| Crystal | Theory | Remark | Separation work [J m⁻²] |
|---|---|---|---|
| bilayer V2AgS4 | ML-r2SCAN+rVV10 | this method failed a lab check | 0.438 |
| MgMoTeO6 (2L) | ML-r2SCAN+rVV10 | this method failed a lab check | 0.513 |
| HfS2 (2L) | ML-r2SCAN+rVV10 | this method failed a lab check | 0.273 |
| bilayer InTe | ML-r2SCAN+rVV10 | this method failed a lab check | 0.229 |
| ZnSeO3(H2O) (2L) | ML-r2SCAN+rVV10 | this method failed a lab check | 0.267 |
| YTe2Se (2L) | ML-r2SCAN+rVV10 | this method failed a lab check | 0.387 |
| As2S3 (2L) | ML-r2SCAN+rVV10 | this method failed a lab check | 0.261 |
| bilayer Mg3Si4O10(OH)2 | ML-r2SCAN+rVV10 | this method failed a lab check | 0.247 |
| ZnI2O6 (2L) | ML-r2SCAN+rVV10 | this method failed a lab check | 0.779 |
| Ti5Sb2Te4 (2L) | ML-r2SCAN+rVV10 | this method failed a lab check | 0.386 |
| Re3Se4Cl (2L) | ML-r2SCAN+rVV10 | this method failed a lab check | 0.339 |
| Pb5Se2I6 (2L) | ML-r2SCAN+rVV10 | this method failed a lab check | 0.219 |
| bilayer FeBr2 | ML-r2SCAN+rVV10 | this method failed a lab check | 0.214 |
| bilayer Cu2Te5 (space group 15) | ML-r2SCAN+rVV10 | this method failed a lab check | 0.440 |
| NiI2 (2L) | ML-r2SCAN+rVV10 | this method failed a lab check | 0.228 |
| TiSe5 (2L) | ML-r2SCAN+rVV10 | this method failed a lab check | 0.288 |
| CrAgP2Te6 (2L) | ML-r2SCAN+rVV10 | this method failed a lab check | 0.292 |
| AgBiP2S6 (2L) | ML-r2SCAN+rVV10 | this method failed a lab check | 0.267 |
| SeTe (2L) | ML-r2SCAN+rVV10 | this method failed a lab check | 0.351 |
| WCu2P4 (2L) | ML-r2SCAN+rVV10 | this method failed a lab check | 0.417 |
| bilayer ZrTeS4 | ML-r2SCAN+rVV10 | this method failed a lab check | 0.254 |
| bilayer TiSiTe | ML-r2SCAN+rVV10 | this method failed a lab check | 0.459 |
| La2PBr2 (2L) | ML-r2SCAN+rVV10 | this method failed a lab check | 0.203 |
| LuBiTe3 (2L) | ML-r2SCAN+rVV10 | this method failed a lab check | 0.283 |